Estimated by a model fitted to DFT

CuZn(110) on WB(110) (α-MoB structure)
functional: surrogate r²SCAN+rVV10
remark: this method has passed no lab check, and failed one on pairs that react
W_sep: 2.94 J/m^2

bcc Mo(100)/cubic Li3Sb(100) interface
functional: surrogate r²SCAN+rVV10
remark: this method failed a lab check: work of separation
W_sep: 2.14 J/m^2

lorándite TlAsS2(001)/orthorhombic SrN6(001) interface
functional: surrogate r²SCAN+rVV10
W_sep: 0.29 J/m^2

Ni(001) on LaB6(111)
functional: surrogate r²SCAN+rVV10
remark: this method has passed no lab check, and failed one on pairs that react
W_sep: 3.12 J/m^2